Machine-learning estimates for possibly hypothetical materials (not first-principles results):

## a-Ta31Se69 (at.%)
ML-r²SCAN results
remark: a learned potential made the glass
static dielectric constant: 16.0

## amorphous Fe52Ca48 oxide
ML-r²SCAN results
remark: a learned potential made the glass
static dielectric constant: 13.3

## a-Si0.52Y0.45Ca0.03O0.57N0.78
ML-r²SCAN results
remark: a learned potential made the glass
static dielectric constant: 14.4

## a-(SiO2)0.77(BaO)0.23
ML-r²SCAN results
remark: a learned potential made the glass
static dielectric constant: 6.79

## amorphous Si28Ag30S42
ML-r²SCAN results
remark: a learned potential made the glass
static dielectric constant: 12.6

## a-SnO2–ZnO–In2O3 (58.5 mol% SnO2, 39 mol% ZnO, 2.6 mol% In2O3)
ML-r²SCAN results
remark: a learned potential made the glass
static dielectric constant: 14.7

## amorphous Hf64Cu17Zr10Ge9 oxide
ML-r²SCAN results
remark: a learned potential made the glass
static dielectric constant: 18.3

## amorphous Ga50Sn43Zn7 oxide
ML-r²SCAN results
remark: a learned potential made the glass
static dielectric constant: 13.3

## a-ZrO1.31N0.46
ML-r²SCAN results
remark: a learned potential made the glass
static dielectric constant: 27.6

## a-(SiO2)0.78(B2O3)0.146(La2O3)0.073
ML-r²SCAN results
remark: a learned potential made the glass
static dielectric constant: 5.63

## amorphous Co56Al33B11 oxide
ML-r²SCAN results
remark: a learned potential made the glass
static dielectric constant: 10.4

## a-(HfO2)0.802(In2O3)0.198
ML-r²SCAN results
remark: a learned potential made the glass
static dielectric constant: 18.3

## amorphous Si50Hf22Se28
ML-r²SCAN results
remark: a learned potential made the glass
static dielectric constant: 14.9

## a-SiO2–ZrO2–TiO2 (45 mol% SiO2, 42 mol% ZrO2, 13 mol% TiO2)
ML-r²SCAN results
remark: a learned potential made the glass
static dielectric constant: 11.3

## amorphous Ge11As66Te23
ML-r²SCAN results
remark: a learned potential made the glass
static dielectric constant: 18.8

## a-Si44H32N24 (ρ = 1.859 g/cm³)
ML-r²SCAN results
remark: a learned potential made the glass
static dielectric constant: 6.86

## a-(SiO2)0.744(P2O5)0.116(Na2O)0.104(BaO)0.037
ML-r²SCAN results
remark: a learned potential made the glass
static dielectric constant: 4.92

## a-Al0.48Mg0.38B0.14O0.77N0.36
ML-r²SCAN results
remark: a learned potential made the glass
static dielectric constant: 9.0

## a-(ZrO2)0.639(HfO2)0.199(BaO)0.115(Sc2O3)0.047
ML-r²SCAN results
remark: a learned potential made the glass
static dielectric constant: 20.8

## amorphous Sn48Zn46Se6 oxide
ML-r²SCAN results
remark: a learned potential made the glass
static dielectric constant: 14.3

## a-H36N30B21C13 (ρ = 2.696 g/cm³)
ML-r²SCAN results
remark: a learned potential made the glass
static dielectric constant: 6.78

## a-Ge39As6Se55 (at.%)
ML-r²SCAN results
remark: a learned potential made the glass
static dielectric constant: 14.0

## a-(TiO2)0.814(Ta2O5)0.13(PbO)0.056
ML-r²SCAN results
remark: a learned potential made the glass
static dielectric constant: 28.3

## a-Ga34Te4Se62 (at.%)
ML-r²SCAN results
remark: a learned potential made the glass
static dielectric constant: 11.9

## a-Ge15Sb52Se33 (at.%)
ML-r²SCAN results
remark: a learned potential made the glass
static dielectric constant: 32.6

## a-(TiO2)0.701(B2O3)0.299
ML-r²SCAN results
remark: a learned potential made the glass
static dielectric constant: 13.9

## amorphous La44S41Te15
ML-r²SCAN results
remark: a learned potential made the glass
static dielectric constant: 23.6

## a-Ti0.54B0.46O1.64N0.09
ML-r²SCAN results
remark: a learned potential made the glass
static dielectric constant: 14.6

## a-(P2O5)0.585(SiO2)0.305(Ga2O3)0.11
ML-r²SCAN results
remark: a learned potential made the glass
static dielectric constant: 4.86

## a-Ga0.51Mg0.43Si0.06O1.16N0.1
ML-r²SCAN results
remark: a learned potential made the glass
static dielectric constant: 10.6

## a-(SiO2)0.796(ZrO2)0.129(La2O3)0.059(P2O5)0.016
ML-r²SCAN results
remark: a learned potential made the glass
static dielectric constant: 6.69

## a-Ge32As11Se57 (at.%)
ML-r²SCAN results
remark: a learned potential made the glass
static dielectric constant: 10.4